Output of a DFT surrogate for real and hypothetical materials (not simulated directly)

ML-r2SCAN meta-GGA run on Rb2LiAs2PS9 (P2/c) finished: ε_elec from r2SCAN = 4.3
ML-r2SCAN+U run on Mg₂Ti₂Mo₃O₁₂ (No. 166) (remark: without LO-TO splitting) finished: highest optical phonon frequency at Γ = 816 cm⁻¹
ML-r2SCAN meta-GGA run on Ga₃Fe₁₃CoAs₅ (No. 157), (0001)-oriented surface finished: surface energy = 0.9 J/m^2
ML-r2SCAN meta-GGA run on Y3Ga6Cu5Mo2Pd16 (Amm2), (010) surface finished: surface energy = 1.5 J/m^2
ML-r2SCAN+rVV10 with HSE06 band edges run on ordered Mg₀.₇₅Cd₀.₂₅Te (No. 215), hydrogen interstitial (Hᵢ), growth conditions giving the lowest defect formation energy (remark: further charges may be stable) finished: defect formation energy at mid-gap = 2.0 eV
ML-r2SCAN+rVV10 run on monolayer MoS2 on V(110) finished: rigid work of separation = 2.6 J/m^2
ML-r2SCAN+D3 run on Se-As-Te-Sb glass (28 at.% As, 19 at.% Te and 16 at.% Sb, balance Se) (remark: a learned potential made the glass) finished: formation energy E_f = 0.0 eV atom⁻¹
ML-r2SCAN+rVV10 run on Hf₆Ti₃InBi₂ (No. 63), (221)-oriented surface finished: surface energy = 1.7 J/m^2
ML-r2SCAN+rVV10 run on bilayer AgBiP2As6 (remark: this method failed a lab check) finished: separation energy per unit area = 0.33 J/m^2
ML-r2SCAN meta-GGA run on ordered Cs₀.₅Rb₀.₅BaPaO₄ (No. 1), (010)-oriented surface finished: surface energy = 0.6 J/m^2
ML-HSE06 with spin-orbit coupling where it matters, averaged at 300 K, over all directions run on C₈H₇NS (No. 4) finished: ⟨m_h*⟩ (HSE06) = 6 m₀
ML-r2SCAN meta-GGA run on Y3Al12InO24 (R32) (remark: without LO-TO splitting) finished: highest optical phonon frequency at Γ = 845 cm⁻¹